Surrogate-model predictions

orthorhombic platinum silicide (100) on top of tetragonal bismuth oxyiodide (001) by ML-estimated r2SCAN+rVV10 (remark: this method failed a lab check: work of separation) → work of interfacial separation 0.34 J/m2
orthorhombic zirconium disilicide (010) on top of hexagonal magnesium(10-10) by ML-estimated r2SCAN+rVV10 → work of interfacial separation 2.11 J/m2
monoclinic Gd3BiO3(100) on top of cubic zinc selenide (110) by ML-estimated r2SCAN+rVV10 → work of interfacial separation 0.99 J/m2
orthorhombic yttrium monosilicide (010) on top of cubic lead(100) by ML-estimated r2SCAN+rVV10 → work of interfacial separation 1.38 J/m2